| compound | symmetry | case | method | remark | result |
|---|---|---|---|---|---|
| Si₀.₉₀₆₂₅Sn₀.₀₉₃₇₅/Si₀.₈₇₅Ge₀.₁₂₅ on a (110) Si₀.₇₅Ge₀.₂₅ substrate | - | - | ML-HSE06 + SOC | this method failed a lab check | electron barrier from the first layer into the second 0.08 eV |
| amorphous Ni39Al36W25 oxide | - | - | ML-r2SCAN with HSE06's shift | a learned potential made the glass; this method failed a lab check | estimated Tauc gap 4.23 eV |
| L12 HfIr₃(110) on a hexagonal WB₂(0001) substrate | - | - | ML-r2SCAN+rVV10 | this method failed a lab check | work of separation 6.12 J/m² |
| V(110) on CaO(001) (rock salt structure) | - | - | ML-r2SCAN+rVV10 | this method failed a lab check | work of separation 1.25 J/m² |
| CrCoBr₆ | P3̄1c, no. 163 | - | ML-r2SCAN+rVV10 | - | energy of formation -0.72 eV per atom |
| glassy As₃₆Se₆₄ | - | - | ML-r2SCAN+D3 | a learned potential made the glass | formation energy -0.01 eV/atom |
| glassy Ga₁₀Sb₃₅Te₄₇Se₈ | - | - | ML-r2SCAN+rVV10 | a learned potential made the glass | formation energy -0.09 eV/atom |
| KSr₃GeH₉ | P4₃32, no. 212 | - | ML-DD-r2SCANH with spin-orbit coupling | - | estimated band gap 3.62 eV |
| glassy 50TeO₂·50MgO | - | - | ML-HSE06 | a learned potential made the glass | estimated gap with tail states 3.80 eV |
| amorphous Hf62Si22La16 oxide | - | - | ML-r2SCAN with HSE06's shift | a learned potential made the glass; this method failed a lab check | estimated Tauc gap 5.74 eV |
| MnFeAlB₂ | Amm2, no. 38 | (211) face | ML-r²SCAN | - | work function 4.67 eV |
| BaSrAg | I4mm | - | ML-r²SCAN | - | energy of formation -0.16 eV per atom |
| Ag(100)–Bi₂Te₃ monolayer interface | - | - | ML-r2SCAN+rVV10 with HSE06 band edges | this method failed a lab check | electron barrier -0.81 eV |
| B₂AsP | Pna2₁, no. 33 | interstitial F atom | an ML model of the study of a defect (r2SCAN+rVV10, against HSE06's band edges) | further charges may be stable | defect's formation energy in mid-gap, under the growth that favours it 3.82 eV |
| Sc₃AlO₆ | Cmc2₁, no. 36 | Al self-interstitial, in the growth that favours it most | ML-r2SCAN with HSE06 band edges | further charges may be stable | formation energy with Fermi level in mid gap 0.99 eV |
| Y₂TlPb₃ | Cmmm, no. 65 | - | ML-r²SCAN | - | energy of formation -0.48 eV per atom |
| BaSm₂ZnO₅ | Pnma, no. 62 | - | ML-HSE06 | - | electronic permittivity 4.08 |
| KNa3Sb4H8O16 | Pccm | - | ML-r²SCAN | - | static permittivity 7.3 |
| interface between K and InAs(110) | - | - | ML-r²SCAN | - | interface energy -0.50 J/m² |
| CaFe2O4 | Pnma | - | ML-r2SCAN+U and HSE06 | - | electronic permittivity 5.06 |
| GaSnO(BO3) | Pnma | B vacancy, in the growth that favours it most | ML-r2SCAN with HSE06 band edges | further charges may be stable | formation energy with Fermi level in mid gap 3.55 eV |
| TiSiO₄ | F4̄3m, no. 216 | interstitial H atom | ML-HSE06 | further charges may be stable | transition level above valence band (+1/0) 4.00 eV |
| CeNi₂Sn₂ | P4/nmm, no. 129 | - | ML-r²SCAN | - | plasma frequency 3.53 eV |
| Al₅As₃Se₂Te | Pmm2, no. 25 | - | ML-HSE06 | - | energy of formation -0.72 eV per atom |